Approximate values: calculated results with some random noise added.

The approximate HSE value of the metastable charge-state transition level (-1/-2) under the CBM for Mg on Zn's site next to a vacancy of In in InGaZnO4 (P2/m, an ordered alloy) (remark: Mg_Zn–v_In(-2) can rearrange into a lower defect; Mg_Zn–v_In can rearrange into a lower defect) is about 1.9 eV.
For reference, the approximate r²SCAN upper limit on E_mig for (0 1 0) in-plane diffusion for Ag diffusing interstitially in ordered ferroelectric Hf0.5Zr0.5O2 (charge state +2, unpaired electrons: 1) is about 1.79 eV.
System: PtTe/ML MoSi2N4; functional: approximate r2SCAN+rVV10; unrelaxed work of separation W_sep: about 0.36 J m-2.
In the case of O on As's site next to Se on As's site in zinc-blende GaAs (F-43m) (remark: the host may rearrange around O_As–Se_As(0); the host may rearrange around O_As(-1)), the association energy for Fermi level at the conduction band minimum (positive = bound) from approximate HSE is about 1.38 eV.
Method: approximate r²SCAN; property: diffusional activation energy; structure: vacancy-mediated vanadium diffusion on the Ti sublattice in hcp Ti (remark: The search reached its limit of time before it had tried every likely hop, so a lower path is likelier than usual); value: 2.88 eV.
The entry for a Si0.09375Ge0.90625/GaAs0.75P0.125Sb0.125 heterostructure on Ge(110) (remark: this method failed a lab check: barrier for electrons) records the approximate HSE06+SOC conduction band step from the first layer to the second layer as about 0.18 eV.
As for a nearest-neighbor Ti_Ga–Be_Ga pair in β-Ga2O3 (remark: the host may rearrange around Be_Ga–Ti_Ga(+2)), the charge-state transition level (+2/+1) referenced to the VBM with approximate PBE0 comes out at 1.02 eV.
